These calculated values have been blurred a little, so none is exact.

Evaluating the segregation energy (from the interior of GaN) for As in place of N at the interface of AlN on GaN(0001) (2.85×10¹⁴ per cm²) with approximate r2SCAN gives about 0.07 eV.
The approximate HSE06 prediction for the segregation energy (from the interior of Si) of Br as an interstitial at the interface of Si0.5Ge0.5 on Si(110) (1.19×10¹⁴ per cm²) (remark: another sort of site lies lower; the alloy is an ordered stand-in) is -0.22 eV.
Result for S in place of N at the interface of In0.25Ga0.75N on GaN(0001) (2.85×10¹⁴ per cm²), approximate r2SCAN level, segregation energy (from the interior of GaN): about -0.51 eV.
For Al in place of Ga or In at the interface of In0.25Ga0.75As on GaAs(001) (1.56×10¹⁴ per cm²), approximate r2SCAN gives the segregation energy (from the interior of GaAs) as about 0.0 eV.
This section concerns the In₀.₅Al₀.₅As/In₀.₅Ga₀.₅As(001) heterojunction with an interfacial C_As defect (1.44 × 10¹⁴ atoms per square centimeter), whose segregation energy (from the interior of In0.5Ga0.5As) in approximate r2SCAN is about -0.24 eV.
System: Mg replacing Al or Ga at the interface of Al₀.₂₅Ga₀.₇₅N grown on GaN(0001) (2.85 × 10¹⁴ atoms per square centimeter); functional: approximate HSE06; segregation energy (from the interior of Al0.25Ga0.75N): about 0.00 eV.
Estimated segregation energy (from the interior of In0.25Ga0.75As) for Si replacing Ga or In at the interface of In₀.₂₅Ga₀.₇₅As grown on GaAs(001) (1.56 × 10¹⁴ atoms per square centimeter) (approximate HSE06): about 0.0 eV.
For the Si₀.₇₅Ge₀.₂₅/Si(001) heterojunction with Cl incorporated interstitially at the interface (0.84 × 10¹⁴ atoms per square centimeter) (remark: the alloy is an ordered stand-in), approximate r2SCAN gives the segregation energy (from the interior of Si0.75Ge0.25) as about 0.1 eV.
The approximate HSE06 segregation energy (from the interior of Ge) for substitutional Te on Ge or Si sites at the Ge/Si(001) interface (1.69 × 10¹⁴ atoms per square centimeter) is about -0.03 eV.
With exchange and correlation described by approximate r2SCAN, the segregation energy (from the interior of InP) for S replacing As or P at the interface of In₀.₅Al₀.₅As grown on InP(001) (0.72 × 10¹⁴ atoms per square centimeter) is about 0.08 eV.
Estimated segregation energy (from the interior of GaAs) for Cd in place of Al or Ga at the interface of Al0.25Ga0.75As on GaAs(001) (1.56×10¹⁴ per cm²) (approximate r2SCAN): about 0.06 eV.
Here the segregation energy (from the interior of Si) for Ga in place of Ge or Si at the interface of Ge on Si(111) (1.95×10¹⁴ per cm²) is given by approximate r2SCAN as about -0.44 eV.
If approximate HSE06 is used for Be in place of Ge or Si at the interface of Si0.5Ge0.5 on Si(001) (1.69×10¹⁴ per cm²) (remark: the alloy is an ordered stand-in), the resulting segregation energy (from the interior of Si0.5Ge0.5) is 0.11 eV.
The approximate r2SCAN number for the segregation energy (from the interior of Si) of Tl in place of Ge or Si at the interface of Si on Si0.75Ge0.25(001) (0.83×10¹⁴ per cm²) (remark: the alloy is an ordered stand-in) is -0.1 eV.
As for H as an interstitial at the interface of Si0.75Ge0.25 on Si(001) (1.69×10¹⁴ per cm²) (remark: the alloy is an ordered stand-in), the segregation energy (from the interior of Si) with approximate r2SCAN comes out at about 0.03 eV.
The short answer is that the approximate r2SCAN segregation energy (from the interior of Ge) for the Ge/Si(110) heterojunction with O incorporated interstitially at the interface (0.8 × 10¹⁴ atoms per square centimeter) is about -1.5 eV.
Question: For Zn in place of Ge or Si at the interface of Si0.5Ge0.5 on Si(111) (1.95×10¹⁴ per cm²) (remark: the alloy is an ordered stand-in), what is the segregation energy (from the interior of Si0.5Ge0.5) in approximate HSE06? Answer: 0.10 eV.
